ML estimates (not first-principles results)

A dilute Ir impurity in Ti (P6₃/mmc, hexagonal) was studied in ML-r²SCAN, where its ΔH_sol (elemental solute reference) equals -1.36 eV.